Properties predicted by machine learning for materials that may not exist (not simulated directly)

Calculations on interstitial O in ThTi3O8 (P-1) (in the growth that favours it most) with ML-r2SCAN with HSE06 band edges (remark: further charges may be stable) yield a formation energy with Fermi level at valence band top (charge +2) of 0.51 eV.